According to ML-HSE06+SOC, Al0.625Ga0.375As/GaAs0.75Sb0.25 on AlP0.5Sb0.5(001) (remark: this method failed a lab check) has a ΔE_c (GaAs₀.₇₅Sb₀.₂₅ relative to Al₀.₆₂₅Ga₀.₃₇₅As) of -0.39 eV.
According to ML-r²SCAN, CuGa₈In₄Y₅ (Pmn2₁) has a plasma energy ħω_p of 3.23 eV.
At the ML-HSE level, an Auᵢ center in AuAgCa₄O₆ (Cmcm) (remark: further charges may be stable) shows an acceptor level (0/−) above E_v of 2.20 eV.
At the ML-r²SCAN level, Pb in the Ru matrix (T = 500 K) shows a GB segregation free energy of -1.02 eV.